Estimates for ideal, clean interfaces

{"compound": "Fm-3m Pt(110) on Pm-3m VTc(110)", "method": "surrogate r2SCAN+rVV10", "work of separation (WoS) [J/m²]": 5.3}
{"compound": "CaZrO3(100) [Pnma] on top of V2MoO8(010) [Cmm2]", "method": "surrogate r2SCAN+rVV10", "work of separation (WoS) [J/m²]": 1.9}